compound  symmetry  theory  plasma frequency [eV]
intermetallic Zr6Ag5Pt  Cmmm  ML-r²SCAN  3.8